Estimates, from a fitted model

compound | ML-estimated index n
Cs2NiMoWS8 = 2.47
CuPH3CO7 = 1.60
In2S2.8O0.2 = 2.63
Pb2IrNbO6 (space group C2/m) = 2.94
NaCr(SiS3)2 (space group C2/c) = 2.46
Na3GeCl6 = 1.61
SnIn6Se10 = 2.91
Rb2NiCr2O12H8 = 1.74